Formula  Space group  Method  Result
Cs5Sc10Ag5Te12S8  Cc  ML-r²SCAN  optical dielectric constant calculated with r2SCAN 7.4
Sc3AlSe6  Cmc21  ML-r2SCAN and r2SCAN+rVV10  ε$_{∞}$ 8
Pr$_{2}$MnZrO$_{6}$  P2$_{1}$/c, no. 14  ML-HSE  ε$_{∞}$ 4.3
CsNbO3  P4mm  ML-r²SCAN  ε$_{∞}$ 4.0
BiNi$_{2}$ScO$_{6}$  R3, no. 146  ML-r2SCAN+U and HSE06  ε$_{∞}$ 5.0
Mg$_{2}$SeS  Pna2$_{1}$, no. 33  ML-r²SCAN  optical dielectric constant calculated with r2SCAN 4.0
Hf3Al2Se18  R3m  ML-r²SCAN  optical dielectric constant calculated with r2SCAN 8
WN$_{2}$  P6$_{4}$22, no. 181  ML-r²SCAN  ε$_{∞}$ 9
RaAg$_{6}$F$_{8}$  R$\bar{3}$, no. 148  ML-r²SCAN  ε$_{∞}$ 3.5
K$_{2}$Ni$_{3}$Se$_{4}$  Fmmm, no. 69  ML-r2SCAN and r2SCAN+rVV10  ε$_{∞}$ 7.4
SnV$_{2}$O$_{6}$  R3, no. 146  ML-HSE  ε$_{∞}$ 5.7
Ca$_{2}$ZnMoO$_{6}$  P2$_{1}$/c, no. 14  ML-r²SCAN  ε$_{∞}$ 5.1